rhombohedral thulium cobalt boride (TmCo12B6) [R-3m], (02-21) slab by ML-r2SCAN+rVV10 → surface energy 2.97 J/m²
cubic hafnium titanium carbide (Hf3TiC4) [Pm-3m], v(C)^× center, C-rich growth conditions by ML-DFT-r2SCAN → defect formation energy 0.83 eV
cubic silver aluminum sulfide (AgAl5S8) [F-43m], H(i) center by an ML model of the study of a defect (r2SCAN, against HSE06's band edges) (remark: further charges may be stable) → defect's formation energy in mid-gap, under the growth that favours it 1.74 eV
rhombohedral intermetallic MnPd3Cu4 [R-3m] by ML-DFT-r2SCAN → shear modulus 55 GPa
C2/m As2Te3(201) on F-43m GaAs(111)B, fit 2 by ML-r2SCAN+rVV10 with HSE06 band edges → valence offset (film less substrate) -0.47 eV
I-43d Bi4Si3O12(100) on I-42m Cu2ZnGeSe4(101) by ML-r2SCAN+rVV10 (remark: this method failed a lab check) → work of separation 0.62 J/m²
amorphous Sc0.7Mg0.3Te1.35/gallium nitride interface by ML-r2SCAN with hybrid band edges (remark: a learned potential made the glass; this method failed a lab check) → electron barrier 1.06 eV
amorphous Sn42Si36Al13Ta9 oxide by ML-r2SCAN+rVV10 (remark: a learned potential made the glass) → Young's modulus 91 GPa
two-layer Ta2S slab by ML-r2SCAN+rVV10 (remark: this method failed a lab check) → work of separation 0.622 J/m²
bilayer InBr3 by ML-r2SCAN+rVV10 (remark: this method failed a lab check) → work of separation 0.176 J/m²
hexagonal scandium ruthenium phosphide (Sc4Ru3P) [P-62m] by ML-DFT-r2SCAN → bulk modulus 141 GPa
Fm-3m Al(100) on P-43m Cu3TaS4(110) by ML-r2SCAN+rVV10 with HSE06 band edges (remark: this method failed a lab check) → electron barrier 1.17 eV
Sr7SN6 [Pbcn] by ML-DFT-r2SCAN → estimated band gap 1.32 eV
Cr(110) on VB(101) (CrB structure) by ML-r2SCAN+rVV10 (remark: this method failed a lab check) → work of separation 4.51 J/m²
triclinic VSbAsRuO8 [P1] by ML-r2SCAN+U → energy of formation -1.62 eV per atom
K3BrCl2 [P-3m1] by ML-r2SCAN+rVV10 → mean electron mass 0.43 electron masses
monolayer ZrS2 on Zr(10-10) by ML-r2SCAN+rVV10 with HSE06 band edges (remark: this method failed a lab check) → electron barrier 0.61 eV
aluminum phosphate (10−12)/Pt3Sn(111) interface by ML-r2SCAN+rVV10 with HSE06 band edges → electron barrier 3.52 eV
tetragonal cadmium tin oxide (CdSnO3) [P4_1] by ML-r2SCAN, quasi-harmonic to first order → mean linear thermal expansion at 300 K by r2SCAN 5.7 10⁻⁶/K
Fm-3m ZrC(100) on P6/mmm ZrB2(10-11) by ML-r2SCAN+rVV10 (remark: this method failed a lab check) → work of separation 2.65 J/m²
ZrNi3/zinc oxide (0001) by ML-DFT-r2SCAN → interface energy -1.31 J/m²
crystalline MoRu–amorphous hafnium silicate interface, interfacial oxygen 4.5 nm⁻² by ML-DFT-r2SCAN (remark: a learned potential made the glass) → unrelaxed work of separation 1.52 J/m²
hexagonal intermetallic CaMgIn(20-21) [P-62m] by ML-DFT-r2SCAN → work function 3.46 eV
single-layer zirconium disulfide/vanadium ditelluride by ML-r2SCAN+rVV10 → unrelaxed work of separation 0.28 J/m²
monoclinic barium cobalt niobium oxide (BaCoNbO5) [C2/c] by ML-r2SCAN+U → mean electron mass 11.4 electron masses
film of lithium zinc phosphide (110) on scandium oxide (110) by ML-r2SCAN+rVV10 with HSE06 band edges → valence offset (film less substrate) 3.32 eV
single-layer gallium selenide/Cu3Au(111) by ML-r2SCAN+rVV10 → unrelaxed work of separation 0.56 J/m²
lithium in iridium at 900 K by ML-DFT-r2SCAN → free energy of segregation to grain boundaries -0.34 eV
Sc4TaN5 [R-3m] by ML-DFT-r2SCAN → estimated band gap 0.00 eV
triclinic FeSbO2Cl [P1] by ML-DFT-HSE06 → electronic permittivity 4.44
NaNO [P21/c] by ML-DFT-r2SCAN → static permittivity 5.56
strontium stannate–Pb0.5Ba0.5SnO3 heterointerface, strained to KTaO3 (001) by an ML model of a dielectric-dependent hybrid + SOC (remark: this method failed a lab check) → hole barrier from the first layer into the second -0.83 eV